Within ML-r²SCAN, SiO2/HfO2 (amorphous, oxide dipole layer with Tb/Zr = 75/25) (remark: a learned potential made the glass; this method failed a lab check; the HfO2 is largely crystalline) is found to have a threshold shift of -0.332 V.

Within ML-r²SCAN, SiO2/HfO2 (amorphous, oxide dipole layer with Ge/Sc = 75/25) (remark: a learned potential made the glass; this method failed a lab check; the HfO2 is largely crystalline) is found to have a threshold shift of -0.074 V.

SiO2/HfO2 (amorphous, oxide dipole layer with Ra/Po = 75/25) was studied in ML-r²SCAN (remark: a learned potential made the glass; this method failed a lab check; the HfO2 is largely crystalline), where its threshold shift equals -1.387 V.

SiO2/HfO2 (amorphous, oxide dipole layer with V/Nb = 75/25) was studied in ML-r²SCAN (remark: a learned potential made the glass; this method failed a lab check; the HfO2 is largely crystalline), where its threshold shift equals -0.245 V.

amorphous SiO2/HfO2 with an oxide layer of 75% La and 25% Rb was studied in ML-r²SCAN (remark: a learned potential made the glass; this method failed a lab check; the HfO2 is largely crystalline), where its threshold shift equals -1.021 V.

amorphous SiO2/HfO2 with an oxide layer of 50% Ce and 50% Gd, at 10.9×10¹⁴ cations/cm² was studied in ML-r²SCAN (remark: a learned potential made the glass; this method failed a lab check; the HfO2 is largely crystalline), where its threshold shift equals -0.475 V.

Within ML-r²SCAN, SiO2/HfO2 (amorphous, oxide dipole layer with Ca/Tl = 75/25) (remark: a learned potential made the glass; this method failed a lab check; the HfO2 is largely crystalline) is found to have a threshold shift of -0.967 V.

Within ML-r²SCAN, SiO2/HfO2 (amorphous, oxide dipole layer with Pm/Sc = 75/25) (remark: a learned potential made the glass; this method failed a lab check; the HfO2 is largely crystalline) is found to have a threshold shift of -0.469 V.

Within ML-r²SCAN, amorphous SiO2/HfO2 with an oxide layer of 50% Be and 50% Th (remark: a learned potential made the glass; this method failed a lab check; the HfO2 is largely crystalline) is found to have a threshold shift of -0.206 V.

SiO2/HfO2 (amorphous, oxide dipole layer with Ta/Y = 75/25) was studied in ML-r²SCAN (remark: a learned potential made the glass; this method failed a lab check; the HfO2 is largely crystalline), where its threshold shift equals -0.167 V.

Within ML-r²SCAN, SiO2/HfO2 (amorphous, oxide dipole layer with Y/Lu = 75/25) (remark: a learned potential made the glass; this method failed a lab check; the HfO2 is largely crystalline) is found to have a threshold shift of -0.348 V.

Within ML-r²SCAN, SiO2/HfO2 (amorphous, oxide dipole layer with Dy/Na = 75/25) (remark: a learned potential made the glass; this method failed a lab check; the HfO2 is largely crystalline) is found to have a threshold shift of -0.805 V.

amorphous SiO2/HfO2 with an oxide layer of Ag was studied in ML-r²SCAN (remark: a learned potential made the glass; this method failed a lab check; the HfO2 is largely crystalline), where its threshold shift equals -0.945 V.

amorphous SiO2/HfO2 with an oxide layer of 75% In and 25% Ga was studied in ML-r²SCAN (remark: a learned potential made the glass; this method failed a lab check; the HfO2 is largely crystalline), where its threshold shift equals -0.109 V.

Within ML-r²SCAN, SiO2/HfO2 (amorphous, oxide dipole layer with Tc/Ge = 75/25) (remark: a learned potential made the glass; this method failed a lab check; the HfO2 is largely crystalline) is found to have a threshold shift of -0.160 V.

SiO2/HfO2 (amorphous, oxide dipole layer with Tb/P = 75/25) was studied in ML-r²SCAN (remark: a learned potential made the glass; this method failed a lab check; the HfO2 is largely crystalline), where its threshold shift equals -0.359 V.

Within ML-r²SCAN, SiO2/HfO2 (amorphous, oxide dipole layer with Ba/Tm = 75/25) (remark: a learned potential made the glass; this method failed a lab check; the HfO2 is largely crystalline) is found to have a threshold shift of -1.136 V.

Within ML-r²SCAN, SiO2/HfO2 (amorphous, oxide dipole layer with Ce/Mo = 50/50) (remark: a learned potential made the glass; this method failed a lab check; the HfO2 is largely crystalline) is found to have a threshold shift of -0.477 V.

Within ML-r²SCAN, amorphous SiO2/HfO2 with an oxide layer of 50% Ge and 50% Sm (remark: a learned potential made the glass; this method failed a lab check; the HfO2 is largely crystalline) is found to have a threshold shift of -0.263 V.

SiO2/HfO2 (amorphous, oxide dipole layer with Mg/V = 50/50) was studied in ML-r²SCAN (remark: a learned potential made the glass; this method failed a lab check; the HfO2 is largely crystalline), where its threshold shift equals -0.202 V.

Within ML-r²SCAN, SiO2/HfO2 (amorphous, oxide dipole layer with B/Hg = 75/25) (remark: a learned potential made the glass; this method failed a lab check; the HfO2 is largely crystalline) is found to have a threshold shift of -0.569 V.

a stack with Nd oxide between amorphous SiO2 and amorphous HfO2 at a coverage of 10.9×10¹⁴ cations/cm² was studied in ML-r²SCAN (remark: a learned potential made the glass; this method failed a lab check; the HfO2 is largely crystalline), where its threshold shift equals -0.574 V.

Within ML-r²SCAN, amorphous SiO2/HfO2 with an oxide layer of 75% Gd and 25% C (remark: a learned potential made the glass; this method failed a lab check; the HfO2 is largely crystalline) is found to have a threshold shift of -0.446 V.

amorphous SiO2/HfO2 with an oxide layer of 75% Te and 25% Mo was studied in ML-r²SCAN (remark: a learned potential made the glass; this method failed a lab check; the HfO2 is largely crystalline), where its threshold shift equals -0.792 V.